Surrogate-model predictions

We ran ML-HSE06 on a complex of one Na atom in an interstitial position and a single Be interstitial at nearest-neighbour separation in monoclinic HfO2 (space group P21/c) and found that its binding energy, neutral complex from neutral partners is 0.48 eV.

When a complex of substitutional Na on the Ga sublattice and an extra, interstitial Li atom in β-Ga2O3 is calculated with ML-HSE06, the association energy for Na_Ga(0) + Li_i(+1) → Na_Ga–Li_i(+1) is 0.59 eV.